Surrogate-model predictions

- gallium arsenide (GaAs) (space group F-43m, No. 216), diffusion of interstitial hafnium, zinc-blende, charge state +3: surrogate HSE06 hybrid DFT migration barrier 1.79 eV
- m-HfO2, manganese-for-hafnium substitution adjacent to nitrogen at an interstitial site: ML-predicted HSE06 hybrid DFT (remark: shallow levels aren't counted) (-1/-2) thermodynamic transition level above the valence band edge 3.17 eV
- diamond cubic Si (space group Fd-3m, No. 227), carbon substitutional adjacent to a hydrogen substitutional: ML-predicted HSE06 hybrid DFT binding energy of the complex (positive = bound) for neutral pair from neutral constituents -0.27 eV
- monoclinic ZrO2, chlorine-for-oxygen substitution adjacent to an iron-for-zirconium substitution: surrogate HSE06 hybrid DFT (remark: shallow levels aren't counted) (+3/+2) thermodynamic transition level above the valence band edge 0.41 eV
- hafnium zirconium oxide (HfZrO4) (space group Pc, No. 7), lanthanum-for-zirconium substitution adjacent to a sodium-for-zirconium substitution, an ordered alloy: surrogate HSE06 hybrid DFT (remark: shallow levels aren't counted) (-2/-4) thermodynamic transition level above the valence band edge 1.87 eV
- 4H-SiC, platinum-for-silicon substitution adjacent to a tellurium-for-carbon substitution: ML-estimated HSE06 hybrid DFT binding energy of the complex (positive = bound) for (Pt_Si–Te_C)[+1] formed from Pt_Si[-1] + Te_C[+2] 1.8 eV
- alpha-Al2O3 (space group R-3c), F on O's site next to Li on Al's site: ML-estimated HSE06 hybrid DFT (remark: shallow levels aren't counted) (+1/0) thermodynamic transition level above the valence band edge 0.88 eV
- C (space group Fd-3m), B on C's site next to Bi on C's site: ML-estimated HSE06 hybrid DFT (remark: shallow levels aren't counted) (0/-1) thermodynamic transition level above the valence band edge 4.75 eV
- cubic In2O3, fluorine-for-oxygen substitution adjacent to a selenium-for-oxygen substitution: ML-HSE06 hybrid DFT (remark: shallow levels aren't counted) (+7/+5) thermodynamic transition level above the valence band edge 0.28 eV
- BAs (space group F-43m, No. 216), diffusion of interstitial nickel, zinc-blende, charge state +1: ML-estimated HSE06 hybrid DFT migration barrier 1.1 eV
- α-quartz SiO2 (space group P3221), Ge on Si's site next to Te on O's site: estimated HSE06 hybrid DFT binding energy of the complex (positive = bound) for (Ge_Si–Te_O)[-2] formed from Ge_Si[-1] + Te_O[-1] 1.33 eV
- cubic Y2O3 (space group Ia-3, No. 206), cobalt at an interstitial site adjacent to iron at an interstitial site: surrogate HSE06 hybrid DFT (remark: shallow levels aren't counted) (+2/+1) thermodynamic transition level above the valence band edge 3.4 eV